Within ML-HSE06, LiSrF₄·H₂O (space group Pnma) is found to have an ε_inf of 2.06.
PdO₂ (space group Pnnm) was studied in ML-r²SCAN, where its ε_inf equals 19.5.
CaGa₂SiN₄ (space group I4̄2m) was studied in ML-HSE06, where its ε_inf equals 4.91.
Within ML-HSE06, SrTm₂(CO₃)₄ (space group P1̄) is found to have an ε_inf of 2.73.
AlInBi2Se6S2 (space group Cc) was studied in ML-HSE06, where its ε_inf equals 8.7.
K2MgPd2O6 (space group C2/m) was studied in ML-HSE06, where its ε_inf equals 4.54.
Ca₂Ga₂CeO₆(OH)₂ (space group I4̄2m) was studied in ML-r²SCAN, where its ε_inf equals 4.10.
Within ML-r²SCAN, RbK2PS4 (space group I-42m) is found to have an electronic part of the relative permittivity at the r²SCAN level of 3.40.
Within ML-r²SCAN, Ba2InPaO6 (space group R-3) is found to have an electronic part of the relative permittivity at the r²SCAN level of 4.20.
Ca₁₀V₄P₂SO₂₄ (space group Fdd2) was studied in ML-r²SCAN, where its ε_inf equals 3.37.
Ba₂SnS₄ (space group Pnma) was studied in ML-r2SCAN and r2SCAN+rVV10, where its ε_inf equals 4.81.
Within ML-r²SCAN, LiGaSe₂ (space group I4̄2d) is found to have an electronic part of the relative permittivity at the r²SCAN level of 5.32.
RaSrYBiO₆ (space group Pc) was studied in ML-r²SCAN, where its electronic part of the relative permittivity at the r²SCAN level equals 4.30.
BaCO₃ (space group P4mm) was studied in ML-r²SCAN, where its electronic part of the relative permittivity at the r²SCAN level equals 2.73.
AgGeBO4 (space group I-4) was studied in ML-r²SCAN, where its ε_inf equals 3.34.
Within ML-r²SCAN, ordered BaSe₀.₇₅S₀.₂₅ (space group Cmmm) is found to have an electronic part of the relative permittivity at the r²SCAN level of 4.66.